| crystal | space group | case | functional | remark | result |
|---|---|---|---|---|---|
| Rh | - | dilute Sb solute | ML-r²SCAN | - | enthalpy of solution from the pure element -0.50 eV |
| C8H16N4O2 | P2_1/c, monoclinic | - | ML-HSE | - | predicted E_gap 6.08 eV |
| In0.3125Al0.6875As0.8125Sb0.1875/In0.5Al0.5As0.25P0.75 heterojunction (substrate: GaAs(001)) | - | - | ML-HSE06 + SOC | this method failed a lab check | conduction band discontinuity ΔE_c (positive if higher in In0.5Al0.5As0.25P0.75) 0.00 eV |
| As2 S1 Se2 | Pnma, orthorhombic | - | ML-r2SCAN+rVV10 | - | effective mass of holes 0.66 mₑ |
| O14 P4 Sn3 | P-1, triclinic | - | ML-r2SCAN+rVV10 | - | predicted E_gap 3.90 eV |
| Be1 Ge1 Li2 O4 | I-4, tetragonal | native Li interstitial, in the growth that favours it most | ML-r2SCAN+rVV10 with HSE06 band edges | further charges may be stable | defect formation energy at mid-gap 0.68 eV |
| Y(10-10)–single-layer α-In2Se3 (octahedral In down) interface | - | - | ML-r2SCAN+rVV10 | - | unrelaxed interfacial cleavage energy 6.33 J m-2 |
| YPt3/InAlAs2(001) interface | - | - | ML-r2SCAN with HSE06 band edges | this method failed a lab check | electron Schottky barrier 0.52 eV |
| amorphous SiYAlBOx (Si:Y:Al:B = 54:18:15:13) | - | - | ML-r²SCAN | a learned potential made the glass | ε(0) 6.49 |
| Pd | - | dilute La solute | ML-r²SCAN | - | enthalpy of solution from the pure element -2.61 eV |
| Cu1 La1 Se3 Sr1 | C2/m, monoclinic | - | ML-HSE | - | predicted E_gap 1.46 eV |
| (1 0 1)-oriented Br5 Hg2 Rb1 surface | P1, triclinic | - | ML-r²SCAN | - | γ_surf 0.09 J m-2 |
| Ga1 Nb1 O4 | C2/m, monoclinic | W incorporated on the Nb sublattice | ML-r2SCAN with HSE06 band edges | further charges may be stable | ε(+/0) − E_v 4.07 eV |
| Ru7 Ti1 | P-6m2, hexagonal | - | ML-r²SCAN | - | α_V/3 at 300 K 7.2 ppm/K |
| KYS2(0001) with a HfSi(210) overlayer | - | - | ML-r2SCAN+rVV10 | this method failed a lab check | work of separation 0.29 J m-2 |
| Ca1 In1 Mg1 | P4/nmm, tetragonal | In vacancy hopping, path: the easiest | ML-r2SCAN on a learned potential's paths | - | diffusion barrier 1.05 eV |